Output of a DFT surrogate for known or invented materials (not simulated directly).

BiO6PdSn in P-31c
functional: ML-r2SCAN
bulk modulus: 153 GPa

La6NiAs2 in P-62m
functional: ML-r2SCAN+rVV10
bulk modulus: 51.8 GPa